Estimated by a model fitted to DFT

We ran estimated HSE06 on a complex of Cd substituting for Si and a Hf_Si substitution in β-Si3N4 (space group P63/m) and found that its binding energy (positive if they attract) (between neutral defects) is 0.38 eV.
We ran ML-estimated HSE06 on the Sn_Ga-V_P pair in zinc-blende GaP and found that its complex binding energy, Sn_Ga(+1) + v_P(-2) → Sn_Ga–v_P(-1) is 1.59 eV.
When W on Hf's site next to interstitial Be in monoclinic HfO2 (space group P21/c) is calculated with ML-estimated HSE06, the binding energy associated with W_Hf(+2) + Be_i(+2) → W_Hf–Be_i(+4) is -0.66 eV.
We ran estimated HSE06 on the 1NN complex of In at a site normally held by Zr with Mo at a site normally held by Zr in monoclinic ZrO2 and found that its reaction energy gain for In_Zr(-1) + Mo_Zr(-1) → In_Zr–Mo_Zr(-2) is -0.12 eV.
When a vacancy on the Ce sublattice in the first coordination shell of the V_Ce defect in fluorite CeO2 is calculated with ML-estimated HSE06, the E_B (neutral) is 1.33 eV.
We ran estimated HSE06 on substitutional Mn on the B sublattice beside C on the As site in zinc-blende BAs and found that its binding energy (positive if they attract) (between neutral defects) is 0.76 eV.
We ran ML-HSE06 on Nb on Ga's site next to Nb on Ga's site in cubic GaAs and found that its binding energy of the pair in charge state 0 is 0.34 eV.
We ran ML-estimated HSE06 on Li at a Sn site paired with a vacant O site in rutile SnO2 (space group P42/mnm) and found that its binding energy for E_F pinned at mid-gap is 3.21 eV.